Approximate values from a learned model (not first-principles results)

We ran ML-DFT (r2SCAN) on hexagonal ZnMn₄N₃ in P6₃/mmc and found that its resistivity at 300 K is 79 μΩ cm. We ran ML-DFT (r2SCAN) on Lu2FePt3 in P63/mmc and found that its resistivity at 300 K is 48 μΩ cm. When tetragonal Pm₃Nb₂N₆ in I4/mmm is calculated with ML-DFT-PBEsol, the resistivity at 300 K is 58 μΩ cm. We ran ML-DFT-PBEsol on trigonal NbAl₂ in P3̄m1 and found that its resistivity at 300 K is 17 μΩ cm.